| formula | method | remark | work of separation [J m-2] |
|---|---|---|---|
| bilayer TaS2Cl2 | ML-r²SCAN+rVV10 | this method failed a lab check | 0.228 |
| bilayer Ag2As4S3Cl2 | ML-r²SCAN+rVV10 | this method failed a lab check | 0.337 |
| BL TlAlS3 | ML-r²SCAN+rVV10 | this method failed a lab check | 0.273 |
| bilayer AgAlSb2Se6 | ML-r²SCAN+rVV10 | this method failed a lab check | 0.315 |
| BL TaPd2Te2 | ML-r²SCAN+rVV10 | this method failed a lab check | 0.374 |
| BL LuTe3 | ML-r²SCAN+rVV10 | this method failed a lab check | 0.391 |
| bilayer ZrI | ML-r²SCAN+rVV10 | this method failed a lab check | 0.292 |
| BL SnCl2 | ML-r²SCAN+rVV10 | this method failed a lab check | 0.247 |
| bilayer ZnSeO3(H2O) | ML-r²SCAN+rVV10 | this method failed a lab check | 0.267 |
| bilayer AuCuI4 | ML-r²SCAN+rVV10 | this method failed a lab check | 0.271 |
| BL MoNb2 | ML-r²SCAN+rVV10 | this method failed a lab check | 0.407 |
| bilayer TbPSe4 | ML-r²SCAN+rVV10 | this method failed a lab check | 0.253 |
| bilayer NaTaBr6 | ML-r²SCAN+rVV10 | this method failed a lab check | 0.223 |
| BL CoTe2 | ML-r²SCAN+rVV10 | this method failed a lab check | 0.786 |
| BL MoS2I2 | ML-r²SCAN+rVV10 | this method failed a lab check | 0.233 |
| bilayer HgBi2S4 | ML-r²SCAN+rVV10 | this method failed a lab check | 0.501 |